These calculated values have been blurred a little, so none is exact

{"formula": "3C-SiC", "sg": "F-43m, cubic", "case": "Si-site vanadium", "xc": "approximate DFT-HSE06", "trap level Et − Ev (0/+) [eV]": 0.97}
{"formula": "Sc2O3", "case": "F on O moving with a neighbouring V_O [+1], bixbyite", "xc": "approximate HSE06", "remark": "At the highest saddle the closed shell isn't the lowest electronic state", "migration enthalpy (in all three dimensions) [eV]": 2.56}
{"formula": "ZrO2", "case": "Pd_i carrying total charge 0, monoclinic", "xc": "approximate HSE06", "migration barrier (within the (1 0 0) plane) [eV]": 2.21}
{"formula": "wurtzite AlN", "case": "N vacancy as a nearest neighbour of Y occupying one Al site", "xc": "approximate HSE06", "charge transition level (-1/-2) below the conduction band minimum [eV]": 0.74}
{"formula": "corundum (Al2O3)", "case": "Si substituting for Al paired with interstitial O", "xc": "approximate HSE06", "binding energy (positive if they attract) (Si_Al(+1) + O_i(0) → Si_Al–O_i(+1)) [eV]": 0.43}
{"formula": "Ge", "case": "-1 state of the P_Ge–V_Ge complex, diamond-cubic", "xc": "approximate r2SCAN", "remark": "At the lowest form or the saddle a carrier is only weakly bound, and spreads over much of the supercell", "migration energy (in all three dimensions) [eV]": 0.52}
{"formula": "beta-Si3N4", "case": "vacant nitrogen site next to a hydrogen interstitial", "xc": "approximate HSE06", "remark": "v_N–H_i(-4) may not be converged; at or just beyond a band edge in HSE06", "-3/-4 ionization level above the VBM [eV]": 6.03}
{"formula": "hafnon, HfSiO4", "case": "H interstitial and an empty Hf lattice site on neighbouring sites", "xc": "approximate HSE06", "binding energy (positive if they attract) (between neutral defects) [eV]": 6.26}
{"formula": "ferroelectric orthorhombic HfO2", "case": "substitutional Zr on the Hf sublattice beside Sr on the Hf site", "xc": "approximate HSE06", "remark": "the host may rearrange around Sr_Hf–Zr_Hf(+2); the host may rearrange around Sr_Hf–Zr_Hf(+1)", "charge transition level (+2/+1) below the conduction band minimum [eV]": 5.06}
{"formula": "MgO", "sg": "Fm-3m", "case": "interstitially diffusing Cl, q = +1, rock-salt", "xc": "approximate r2SCAN", "kinetic barrier to long-range diffusion (in all three dimensions) [eV]": 2.48}
{"formula": "rhombohedral LaAlO3", "case": "S on the O site paired with a O vacancy in charge state +2", "xc": "approximate r2SCAN", "kinetic barrier to long-range diffusion (in all three dimensions) [eV]": 1.14}
{"formula": "WS2", "sg": "P63/mmc", "case": "interstitial As diffusion, bulk 2H, charge +1, unpaired electrons: 2", "xc": "approximate HSE06", "remark": "r2SCAN's barrier changed by -0.22 eV from the smaller supercell to the larger, so it may not be converged in the cell's size", "kinetic barrier to long-range diffusion (within the (0 0 1) plane) [eV]": 0.38}
{"formula": "silicon", "case": "nearest-neighbor pair of interstitial hydrogen and interstitial carbon", "xc": "approximate HSE06", "equilibrium binding energy at mid-gap [eV]": 2.04}
{"formula": "YF3", "case": "+2 state of the Ni interstitial, orthorhombic, unpaired electrons: 2", "xc": "approximate r2SCAN", "migration barrier (along [0 1 0]) [eV]": 1.91}
{"formula": "wurtzite ZnO", "sg": "P63mc", "case": "nearest-neighbour pair of one N atom in place of a host O atom and a single Na atom replacing Zn", "xc": "approximate HSE06", "remark": "N_O–Na_Zn(+4) may not be converged; the host may rearrange around N_O(+3); a level of Na_Zn may be missing", "energy gain upon N_O(+3) + Na_Zn(-1) + 2 h⁺ → N_O–Na_Zn(+4) [eV]": 3.12}
{"formula": "Si2N2O", "case": "+1 state of Ru_int, orthorhombic, unpaired electrons: 3", "xc": "approximate r2SCAN", "migration enthalpy (along [0 0 1]) [eV]": 0.57}
{"formula": "beta-Ga2O3", "sg": "C2/m", "case": "nearest-neighbour configuration of a single S atom replacing O and a vacant Ga site", "xc": "approximate HSE06", "remark": "S_O–v_Ga can rearrange into a lower defect", "transition level above valence band (0/-1) [eV]": 2.66}
{"formula": "cubic Y2O3", "sg": "Ia-3", "case": "nearest-neighbor pair of a H atom at an interstitial site and a H interstitial", "xc": "approximate HSE06", "binding energy (positive if they attract) (H_i(-1) + H_i(-1) → H_i–H_i(-2)) [eV]": -0.36}
{"formula": "zinc-blende GaP", "sg": "F-43m", "case": "first-neighbour pair formed by substitutional Mg on the Ga site and the Ga vacancy", "xc": "approximate HSE06", "remark": "Mg_Ga–v_Ga can rearrange into a lower defect; v_Ga can rearrange into a lower defect", "defect-pair binding energy for Mg_Ga(-1) + v_Ga(-2) → Mg_Ga–v_Ga(-3) [eV]": -0.25}
{"formula": "Hf0.5Zr0.5O2 in hafnia's polar orthorhombic form, with Hf and Zr in alternate (001) planes", "case": "Si on Hf's site next to a vacancy of Zr", "xc": "approximate HSE06", "remark": "Si_Hf–v_Zr(0) can rearrange into a lower defect; the host may rearrange around Si_Hf–v_Zr(0); Si_Hf–v_Zr can rearrange into a lower defect; v_Zr(0) can rearrange into a lower defect; the host may rearrange around v_Zr(0); v_Zr can rearrange into a lower defect", "energy gain upon Si_Hf(0) + v_Zr(0) → Si_Hf–v_Zr(0) [eV]": 1.27}
{"formula": "wurtzite GaN", "case": "first-neighbour pair formed by the N_i defect and S substituting for N", "xc": "approximate HSE06", "remark": "S_N–N_i(+4) has rearranged away from the named sites; S_N–N_i(+4) may not be converged; the host may rearrange around S_N–N_i(+2)", "E_C − ε(+4/+2) [eV]": 2.93}
{"formula": "cubic BN", "case": "one S atom in place of a host N atom and the V_N defect side by side", "xc": "approximate HSE06", "remark": "S_N–v_N(0) can rearrange into a lower defect; S_N–v_N can rearrange into a lower defect", "position of the +1/0 level above the VBM [eV]": 3.25}
{"formula": "rutile TiO2", "case": "interstitial H next to interstitial H", "xc": "approximate HSE06", "remark": "sensitive to the host's soft mode", "complex binding energy with E_F at the host's own trapped hole's level [eV]": -0.1}
{"formula": "Al", "sg": "Fm-3m", "case": "Au migration by the vacancy mechanism, fcc, on Al's site, paired with a vacancy of Al", "xc": "approximate r2SCAN", "activation energy for migration (in all three dimensions) [eV]": 0.85}
{"formula": "sphalerite (ZnS)", "case": "Zn monovacancy directly beside the Na-on-Zn substitution", "xc": "approximate HSE06", "remark": "Na_Zn–v_Zn can rearrange into a lower defect", "-1/-3 ionization level above the VBM [eV]": 2}
{"formula": "hexagonal La2O3", "sg": "P-3m1", "case": "Ge on La's site", "xc": "approximate HSE06", "ε(+1/-1) referenced to the valence band edge [eV]": 3.78}
{"formula": "alpha-quartz SiO2", "case": "Zr_Si-H_i pair", "xc": "approximate HSE06", "reaction energy gain for Zr_Si(0) + H_i(-1) → Zr_Si–H_i(-1) [eV]": 0.92}
{"formula": "crystalline InGaZnO4, with Ga and Zn ordered in rows", "case": "Zn substituting for Ga", "xc": "approximate HSE06", "ε(0/-1) − E_V [eV]": 1.17}
{"formula": "cassiterite (SnO2)", "case": "N in place of one O atom paired with a H_i interstitial", "xc": "approximate HSE06", "binding energy (positive if they attract) (N_O(0) + H_i(+1) → N_O–H_i(+1)) [eV]": 0.32}
{"formula": "C54 TiSi2", "case": "C interstitial", "xc": "approximate r2SCAN", "rate-limiting migration barrier (along [1 0 0]) [eV]": 0.68}
{"formula": "C", "sg": "Fd-3m", "case": "Mg_C-Si_C pair", "xc": "approximate HSE06", "charge-neutral pair binding energy [eV]": 2.11}
{"formula": "zinc-blende ZnSe", "case": "+3 state of B in interstitial configuration", "xc": "approximate r2SCAN", "migration energy (in all three dimensions) [eV]": 1.08}